NiTh2O4 (#4)
functional: ML-r2SCANh
predicted bandgap energy: 1.5 eV

Gd5Co3Si6Ni4B4 (#63)
functional: ML-PBEsol
shear elastic modulus: 95 GPa

(NH4)2TiF6(12-32) surface (#164)
functional: ML-r2SCAN+rVV10
IP: 8.9 eV

La2VO4 (#6)
functional: ML-r2SCAN+U and HSE06
electronic contribution to the dielectric constant: 5.1